According to ML-HSE06 + spin-orbit coupling, the interface of Ga0.4375In0.5625As with In0.5Al0.25Ga0.25P, (110) orientation, at the in-plane lattice constant of InP (remark: this method failed a lab check) has a band offset CBM(In0.5Al0.25Ga0.25P) − CBM(In0.5625Ga0.4375As) of 0.5 eV.

At the ML-HSE06 + spin-orbit coupling level, the interface of MgSe with In0.0625Al0.3125Ga0.625P, (001) orientation, at the in-plane lattice constant of GaAs (remark: this method failed a lab check) shows a band offset CBM(In0.0625Al0.3125Ga0.625P) − CBM(MgSe) of -0.3 eV.

According to ML-HSE06 + spin-orbit coupling, the interface of Mg0.125Cd0.875Se with InAs, (001) orientation, at the in-plane lattice constant of GaSb (remark: this method failed a lab check) has a band offset CBM(InAs) − CBM(Cd0.875Mg0.125Se) of -0.4 eV.

According to ML-HSE06 + spin-orbit coupling, the interface of In0.4375Ga0.5625As0.5625P0.4375 with Ga0.8125Al0.1875As, (001) orientation, at the in-plane lattice constant of GaAs (remark: this method failed a lab check) has a band offset CBM(Al0.1875Ga0.8125As) − CBM(In0.4375Ga0.5625As0.5625P0.4375) of 0.2 eV.

According to ML-HSE06 + spin-orbit coupling, the interface of In0.1875Al0.6875Ga0.125N with In0.1875Al0.3125Ga0.5N, (0001) orientation, at the in-plane lattice constant of Al0.9375Ga0.0625N (remark: this method failed a lab check) has a band offset CBM(In0.1875Al0.3125Ga0.5N) − CBM(In0.1875Al0.6875Ga0.125N) of -0.4 eV.

At the ML-HSE06 + spin-orbit coupling level, the interface of GaSb with ZnSe, (001) orientation, at the in-plane lattice constant of GaAs (remark: this method failed a lab check) shows a band offset CBM(ZnSe) − CBM(GaSb) of 0.0 eV.

According to ML-HSE06 + spin-orbit coupling, the interface of Al0.8125In0.1875Sb with Ga0.875In0.125Sb, (001) orientation, at the in-plane lattice constant of Al0.125Ga0.875Sb (remark: this method failed a lab check) has a band offset CBM(In0.125Ga0.875Sb) − CBM(In0.1875Al0.8125Sb) of -0.5 eV.

At the ML-HSE06 + spin-orbit coupling level, the interface of In0.5625Al0.4375As0.0625P0.9375 with In0.3125Al0.3125Ga0.375As, (001) orientation, at the in-plane lattice constant of AlAs0.6875P0.3125 (remark: this method failed a lab check) shows a band offset CBM(In0.3125Al0.3125Ga0.375As) − CBM(In0.5625Al0.4375As0.0625P0.9375) of -0.1 eV.

According to ML-HSE06 + spin-orbit coupling, the interface of In0.4375Al0.5625As0.375Sb0.625 with Zn0.9375Hg0.0625Te, (110) orientation, at the in-plane lattice constant of GaSb (remark: this method failed a lab check) has a band offset CBM(Hg0.0625Zn0.9375Te) − CBM(In0.4375Al0.5625As0.375Sb0.625) of 0.4 eV.

At the ML-HSE06 + spin-orbit coupling level, the interface of AlSb with InP, (001) orientation, at the in-plane lattice constant of GaSb (remark: this method failed a lab check) shows a band offset CBM(InP) − CBM(AlSb) of -1.0 eV.

According to ML-HSE06 + spin-orbit coupling, the interface of Al0.125In0.875As with In0.6875Ga0.3125As0.4375P0.5625, (001) orientation, at the in-plane lattice constant of InP (remark: this method failed a lab check) has a band offset CBM(In0.6875Ga0.3125As0.4375P0.5625) − CBM(In0.875Al0.125As) of 0.2 eV.

At the ML-HSE06 + spin-orbit coupling level, GaAs0.4375P0.375Sb0.1875/GaAs0.625P0.375 on Ge(110) (remark: this method failed a lab check) shows a band offset CBM(GaAs0.625P0.375) − CBM(GaAs0.4375P0.375Sb0.1875) of -0.1 eV.

According to ML-HSE06 + spin-orbit coupling, the interface of In0.25Al0.75As0.3125P0.6875 with Ga0.625Al0.375As, (001) orientation, at the in-plane lattice constant of GaAs (remark: this method failed a lab check) has a band offset CBM(Al0.375Ga0.625As) − CBM(In0.25Al0.75As0.3125P0.6875) of 0.3 eV.

According to ML-HSE06 + spin-orbit coupling, In0.0625Ga0.9375P/In0.1875Al0.8125As0.5625P0.4375 on AlAs(110) (remark: this method failed a lab check) has a band offset CBM(In0.1875Al0.8125As0.5625P0.4375) − CBM(In0.0625Ga0.9375P) of 0.0 eV.

At the ML-HSE06 + spin-orbit coupling level, the interface of Ga0.8125In0.1875N with GaN, (0001) orientation, at the in-plane lattice constant of InN (remark: this method failed a lab check) shows a band offset CBM(GaN) − CBM(In0.1875Ga0.8125N) of 0.3 eV.

At the ML-HSE06 + spin-orbit coupling level, GaAs/Al0.4375Ga0.5625As on InP(001) (remark: this method failed a lab check) shows a band offset CBM(Al0.4375Ga0.5625As) − CBM(GaAs) of 0.4 eV.

According to ML-HSE06 + spin-orbit coupling, the interface of Ga0.5Al0.5As with Mg0.1875Zn0.8125Se, (001) orientation, at the in-plane lattice constant of GaAs (remark: this method failed a lab check) has a band offset CBM(Zn0.8125Mg0.1875Se) − CBM(Al0.5Ga0.5As) of -0.4 eV.

According to ML-HSE06 + spin-orbit coupling, ZnSe/In0.125Ga0.875As0.375Sb0.625 on InP(001) (remark: this method failed a lab check) has a band offset CBM(In0.125Ga0.875As0.375Sb0.625) − CBM(ZnSe) of -0.1 eV.

At the ML-HSE06 + spin-orbit coupling level, the interface of Ga0.5625Al0.4375As with Hg0.5Zn0.5S0.9375Se0.0625, (001) orientation, at the in-plane lattice constant of InP (remark: this method failed a lab check) shows a band offset CBM(Hg0.5Zn0.5S0.9375Se0.0625) − CBM(Al0.4375Ga0.5625As) of -0.9 eV.

At the ML-HSE06 + spin-orbit coupling level, the interface of InP with MgSe, (001) orientation, at the in-plane lattice constant of Zn0.5Cd0.5Se (remark: this method failed a lab check) shows a band offset CBM(MgSe) − CBM(InP) of 0.8 eV.

According to ML-HSE06 + spin-orbit coupling, In0.25Al0.375Ga0.375As/In0.25Al0.75As on InP(001) (remark: this method failed a lab check) has a band offset CBM(In0.25Al0.75As) − CBM(In0.25Al0.375Ga0.375As) of 0.4 eV.

At the ML-HSE06 + spin-orbit coupling level, GaAs0.4375Sb0.5625/In0.875Al0.125P on GaP(001) (remark: this method failed a lab check) shows a band offset CBM(In0.875Al0.125P) − CBM(GaAs0.4375Sb0.5625) of -0.1 eV.

At the ML-HSE06 + spin-orbit coupling level, the interface of InP with In0.125Al0.625Ga0.25As0.375Sb0.625, (110) orientation, at the in-plane lattice constant of GaSb (remark: this method failed a lab check) shows a band offset CBM(In0.125Al0.625Ga0.25As0.375Sb0.625) − CBM(InP) of 0.8 eV.

At the ML-HSE06 + spin-orbit coupling level, the interface of Zn0.5Hg0.5Te with Cd0.5625Hg0.4375Te, (001) orientation, at the in-plane lattice constant of CdTe (remark: this method failed a lab check) shows a band offset CBM(Hg0.4375Cd0.5625Te) − CBM(Hg0.5Zn0.5Te) of -0.1 eV.